Estimated by a model fitted to DFT

Formula & Method & Remark & Result \\
\hline
Pm-3m Ti3AlC(110) on P21/m HfS3(001) & ML-estimated r2SCAN+rVV10 & this method failed a lab check: work of separation & interface separation energy 4 J m-2 \\
Pna21 BiInO3(010) on Fm-3m SrCl2(110) & ML-estimated r2SCAN+rVV10 & - & interface separation energy 0.8 J m-2 \\
CsCl-type PrCd(100)/tetragonal BaTiO$_3$(100) & ML-estimated r2SCAN+rVV10 & this method failed a lab check: work of separation & interface separation energy 2.8 J m-2 \\
fcc Cu(100)/orthorhombic GdAlO$_3$(001) & ML-estimated r2SCAN+rVV10 & this method failed a lab check: work of separation & interface separation energy 1.2 J m-2 \\
orthorhombic ScGe(111)/tetragonal Hf$_2$Ge(101) & ML-estimated r2SCAN+rVV10 & - & interface separation energy 2.9 J m-2 \\
Fe(110) on TiO2(101) (anatase structure) & ML-estimated r2SCAN+rVV10 & this method failed a lab check: a work of adhesion's change between two substrates & work of interfacial separation per unit area 1.5 J m-2 \\
L12 ThRh$_3$(100)/half-Heusler TmNiSb(100) & ML-estimated r2SCAN+rVV10 & this method failed a lab check: work of separation & interface separation energy 3.6 J m-2 \\
Pt(001) on YTaO4(010) (M′-fergusonite structure) & ML-estimated r2SCAN+rVV10 & this method failed a lab check: a work of adhesion's change between two substrates & work of interfacial separation per unit area 0.9 J m-2 \\
orthorhombic V$_3$B$_4$(001)/orthorhombic FeAl$_3$Si$_2$(001) & ML-estimated r2SCAN+rVV10 & - & interface separation energy 4.6 J m-2 \\
hexagonal La(0001)/cubic SrCl$_2$(111) & ML-estimated r2SCAN+rVV10 & this method failed a lab check: work of separation & interface separation energy 0.4 J m-2 \\
cubic Yb(100)/C15 MgCu$_2$(100) & ML-estimated r2SCAN+rVV10 & - & interface separation energy 2.1 J m-2 \\
Fm-3m Rh(111) on P63/mcm Zr5Ge3(0001) & ML-estimated r2SCAN+rVV10 & - & interface separation energy 4.2 J m-2 \\
cubic Co$_2$MnSi(111)/TaN(10$\bar{1}$0) (P$\bar{6}$m2) & ML-estimated r2SCAN+rVV10 & - & interface separation energy 3 J m-2 \\
cubic FeCo(110)/η′-Cu$_6$Sn$_5$(100) & ML-estimated r2SCAN+rVV10 & - & interface separation energy 2.8 J m-2 \\
cubic BaF$_2$(111)/orthorhombic SrH$_2$(001) & ML-estimated r2SCAN+rVV10 & - & interface separation energy 0.5 J m-2 \\
P63/mmc Zr(10-10) on I4/mcm Ta2Si(211) & ML-estimated r2SCAN+rVV10 & - & interface separation energy 3.9 J m-2 \\
tetragonal SnO$_2$(100)/trigonal ThCu$_2$P$_2$(0001) & ML-estimated r2SCAN+rVV10 & - & interface separation energy 0.7 J m-2 \\
cubic SrTiO$_3$(110)/rhombohedral BiAlO$_3$(11$\bar{2}$0) & ML-estimated r2SCAN+rVV10 & - & interface separation energy 3.1 J m-2 \\
Fm-3m Co2MnSi(111) on F-43m GaAs(110) & ML-estimated r2SCAN+rVV10 & this method failed a lab check: work of separation & interface separation energy 2.5 J m-2 \\
hexagonal NbSe$_2$(0001)/α2-Ti$_3$Al(0001) & ML-estimated r2SCAN+rVV10 & - & interface separation energy 2.7 J m-2 \\
L12 Ni$_3$Si(110)/δ-Ni$_2$Si(100) & ML-estimated r2SCAN+rVV10 & - & interface separation energy 5 J m-2 \\